Machine-learning estimates, not calculations

* film of Fm-3m LaTe(100) on Cmc21 Mg2PN3(100): estimated r2SCAN+rVV10 (remark: this method failed a lab check: work of separation) work per unit area to separate the interface into two free surfaces 0.5 J m⁻²
* film of Pm-3n W(100) on I-42d SiO2(110): estimated r2SCAN+rVV10 (remark: this method failed a lab check: work of separation) work per unit area to separate the interface into two free surfaces 3 J m⁻²
* film of Fm-3m Cu(110) on Pnnm FeSe2(001): estimated r2SCAN+rVV10 (remark: this method failed a lab check: work of separation) work per unit area to separate the interface into two free surfaces 1.9 J m⁻²
* Pca21 HfO2(210) on Fm-3m ZrO2(110): estimated r2SCAN+rVV10 work per unit area to separate the interface into two free surfaces 2.2 J m⁻²
* film of Pm-3m SrHg(110) on Pnma SnS(100): estimated r2SCAN+rVV10 (remark: this method failed a lab check: work of separation) work per unit area to separate the interface into two free surfaces 0.9 J m⁻²
* Fm-3m La(100) on Pm-3m ThRh3(110): estimated r2SCAN+rVV10 work per unit area to separate the interface into two free surfaces 4.3 J m⁻²
* film of Pm-3m ScRh3(110) on Fm-3m PbSe(110): estimated r2SCAN+rVV10 (remark: this method failed a lab check: work of separation) work per unit area to separate the interface into two free surfaces 2.2 J m⁻²
* P63/mmc Cr2AlC(10-10) on P-4m2 AlInAs2(100) [zincblende (110)]: estimated r2SCAN+rVV10 (remark: this method failed a lab check: work of separation) work per unit area to separate the interface into two free surfaces 1.2 J m⁻²
* film of P6222 NbSi2(10-10) on R-3m Ti5Al2C3(0001): estimated r2SCAN+rVV10 work per unit area to separate the interface into two free surfaces 4 J m⁻²
* P63/mmc Nb2AlC(10-10) on P63/mmc Lu(0001): estimated r2SCAN+rVV10 work per unit area to separate the interface into two free surfaces 2.6 J m⁻²
* film of Pmn21 WTe2(001) on Pmn21 Cu2ZnSiS4(010): estimated r2SCAN+rVV10 (remark: this method failed a lab check: work of separation) work per unit area to separate the interface into two free surfaces 0.4 J m⁻²
* Fm-3m TaC(100) on P42/mnm MgH2(100): estimated r2SCAN+rVV10 (remark: this method failed a lab check: work of separation) work per unit area to separate the interface into two free surfaces 1.6 J m⁻²
* film of P63/mmc Tc(0001) on P63/mmc Zr(0001): estimated r2SCAN+rVV10 work per unit area to separate the interface into two free surfaces 4.6 J m⁻²
* film of Im-3m W(100) on P63/mmc CuS(0001): estimated r2SCAN+rVV10 work per unit area to separate the interface into two free surfaces 4 J m⁻²
* film of Cmcm BaPd(010) on P-3m1 HfSe2(0001): estimated r2SCAN+rVV10 (remark: this method failed a lab check: work of separation) work per unit area to separate the interface into two free surfaces 1 J m⁻²
* film of P6/mmm YSi2(11-20) on Pm-3m NbRh3(110): estimated r2SCAN+rVV10 work per unit area to separate the interface into two free surfaces 4.5 J m⁻²
* film of Fm-3m HoS(100) on Pm-3m ScRh3(111): estimated r2SCAN+rVV10 work per unit area to separate the interface into two free surfaces 2.5 J m⁻²
* Fm-3m VN(100) on Pa-3 PtP2(100): estimated r2SCAN+rVV10 (remark: this method failed a lab check: work of separation) work per unit area to separate the interface into two free surfaces 2 J m⁻²
* film of P4/mmm MnPt(101) on Pnma GdScO3(110): estimated r2SCAN+rVV10 (remark: this method failed a lab check: work of separation) work per unit area to separate the interface into two free surfaces 1.5 J m⁻²
* film of Fm-3m Au(111) on R-3c Ti2O3(11-20): estimated r2SCAN+rVV10 work per unit area to separate the interface into two free surfaces 1.3 J m⁻²
* Al3Sc(111) on TaSi2(10−11) (C40 structure): estimated r2SCAN+rVV10 (remark: this method has passed no lab check, and failed one on pairs that react) reversible work per unit area to separate the interface into two free surfaces 2.8 J m⁻²
* film of P3121 GeO2(10-11) on Cmcm Al2TiO5(010): estimated r2SCAN+rVV10 work per unit area to separate the interface into two free surfaces 1.4 J m⁻²
* Fddd RuAl2(001) on P42/mnm MgF2(100): estimated r2SCAN+rVV10 work per unit area to separate the interface into two free surfaces 0.4 J m⁻²
* film of P4/mmm TiAlN2(001) [rock salt (100)] on Pm-3m VTc(100): estimated r2SCAN+rVV10 work per unit area to separate the interface into two free surfaces 5.9 J m⁻²
* I4/mcm Pt3Ge(211) on Pm-3m HfRu(110): estimated r2SCAN+rVV10 work per unit area to separate the interface into two free surfaces 4.5 J m⁻²
* film of Pm-3m Ti3AlN(100) on Fm-3m Co(111): estimated r2SCAN+rVV10 work per unit area to separate the interface into two free surfaces 4 J m⁻²
* film of Pm-3m Cu3Au(100) on Pna21 BiInO3(110): estimated r2SCAN+rVV10 (remark: this method failed a lab check: work of separation) work per unit area to separate the interface into two free surfaces 1 J m⁻²
* Ti(0001) in contact with baddeleyite-type HfO2(111): estimated r2SCAN+rVV10 (remark: this method failed a lab check: a work of adhesion's change between two substrates) reversible work per unit area to separate the interface into two free surfaces 2.8 J m⁻²
* film of Fd-3m Ti2C(111) on Fm-3m TaN(100): estimated r2SCAN+rVV10 work per unit area to separate the interface into two free surfaces 4 J m⁻²
* Pm-3m Sc3InN(110) on Fm-3m Pb(110): estimated r2SCAN+rVV10 work per unit area to separate the interface into two free surfaces 1.7 J m⁻²
* film of I4/m Nb21S8(100) on C2/m HgCdO2(11-1): estimated r2SCAN+rVV10 (remark: this method failed a lab check: work of separation) work per unit area to separate the interface into two free surfaces 3.2 J m⁻²
* Pm-3m HfRu(110) on P6/mmm BaAg5(0001): estimated r2SCAN+rVV10 work per unit area to separate the interface into two free surfaces 2.6 J m⁻²